Learned estimates of DFT results.

When ZrRhSi2 [Pnma] is calculated with ML-r²SCAN, the shear modulus is 89 GPa.